Machine-learning estimates, not calculations

Task: estimate the surrogate DFT-HSE06 result for the H_{i}–Cr_{i} complex in monoclinic HfO2 (remark: shallow levels aren't counted).
Answer: (3+/2+) CTL above the VBM 2.65 eV

Q: What does estimated DFT-HSE06 give for the Li_{i}–Ca_{Si} complex in 4H-CSi?
A: The pairing energy (EF at midgap, > 0 is attractive) is 1.69 eV.

Q: What does ML-DFT-r2SCAN give for interstitial As diffusion in wurtzite AlN (+3 charge state)?
A: The migration barrier is 1.6 eV.

Task: estimate the surrogate DFT-HSE06 result for the Cu_{i}–Cu_{i} complex in α-Al2O3.
Answer: pairing energy (Cu_{i}^1- + Cu_{i}^1+ -> (Cu_{i}-Cu_{i})^0, > 0 is attractive) 1.75 eV

Q: What does ML-predicted DFT-HSE06 give for the Cr_{i}–B_{i} complex in h-BN?
A: The pairing energy (B_{i}^0 + Cr_{i}^0 -> (B_{i}-Cr_{i})^0, > 0 is attractive) is 4.18 eV.

Q: What does estimated DFT-HSE06 give for the Co_{i}–W_{Zr} complex in m-O2Zr (remark: shallow levels aren't counted)?
A: The (3+/2+) CTL above the VBM is 2.71 eV.

Q: What does ML-DFT-HSE06 give for the O_{i}–Sc_{In} complex in monoclinic GaInO4Zn (P2/m) (long-range-ordered alloy)?
A: The pairing energy (Sc_{In}^0 + O_{i}^1+ -> (Sc_{In}-O_{i})^1+, > 0 is attractive) is 0.37 eV.

Q: What does ML-DFT-HSE06 give for the F_{i}–C_{O} complex in cubic CeO2?
A: The pairing energy (C_{O}^0 + F_{i}^1- -> (C_{O}-F_{i})^1-, > 0 is attractive) is 0.86 eV.

Task: estimate the ML-DFT-HSE06 result for Mg on Si's site next to interstitial N in α-quartz SiO2 (P3221).
Answer: pairing energy (EF at midgap, > 0 is attractive) 2.17 eV

Q: What does estimated DFT-HSE06 give for Si on Ga's site next to interstitial Be in zinc-blende GaAs (F-43m)?
A: The pairing energy (neutral defects, > 0 is attractive) is 0.4 eV.

Q: What does ML-estimated DFT-HSE06 give for Ga on Sc's site next to W on Sc's site in cubic Sc2O3 (Ia-3) (remark: shallow levels aren't counted)?
A: The (1-/2-) CTL above the VBM is 5.25 eV.

Q: What does ML-estimated DFT-r2SCAN give for P migration by the interstitial mechanism in CdTe (F-43m) (zinc-blende, charge +1)?
A: The migration barrier is 0.58 eV.

Task: estimate the surrogate DFT-HSE06 result for the Sb_{Hf}–Be_{Zr} complex in monoclinic HfO4Zr (Pc) (long-range-ordered alloy).
Answer: pairing energy (Be_{Zr}^0 + Sb_{Hf}^1+ -> (Be_{Zr}-Sb_{Hf})^1+, > 0 is attractive) 0.49 eV

Q: What does surrogate DFT-r2SCAN give for interstitial Ca diffusion in rhombohedral LiO3Ta (+2 charge state)?
A: The migration barrier is 2.1 eV.

Task: estimate the ML-DFT-HSE06 result for the Hf_{Sn}–B_{Sn} complex in α-OSn.
Answer: pairing energy (neutral defects, > 0 is attractive) 0.16 eV

Task: estimate the surrogate DFT-HSE06 result for Y on Al's site next to a vacancy of O in rhombohedral LaAlO3 (R-3c) (remark: shallow levels aren't counted).
Answer: (1+/0) CTL above the VBM 3.95 eV